ML-DFT-r2SCAN predicts that CaYFe4Ge4 [#123] has a shear modulus of 50 GPa.
ML-DFT-r2SCAN gives YNb3(AsO4)6 [#146] a shear modulus of 30.1 GPa.
ML-r2SCAN+U gives CaMn4O5 [#82] a shear modulus of 21.9 GPa.
ML-DFT-r2SCAN predicts that YInCoPd12 [#139] has a shear modulus of 50 GPa.
ML-DFT-r2SCAN gives Y4Zn3InSi4B4 [Pm] a shear modulus of 71 GPa.
ML-DFT-PBEsol predicts that LaIrZnAl [#160] has a shear modulus of 32.6 GPa.
ML-DFT-r2SCAN predicts that Sc2Rh5Al [#55] has a shear modulus of 83 GPa.
ML-r2SCAN+U gives Sr3ScVO7 [I4mm] a shear modulus of 74 GPa.
ML-DFT-r2SCAN predicts that BaGeTe2 [#166] has a shear modulus of 20.1 GPa.
ML-DFT-r2SCAN gives Sr3Y8Zn6In6Cu [#5] a shear modulus of 31.5 GPa.
ML-DFT-r2SCAN predicts that Er2Sb4O11 [#9] has a shear modulus of 67 GPa.
ML-DFT-r2SCAN gives LaY2Ca5 [#139] a shear modulus of 13.2 GPa.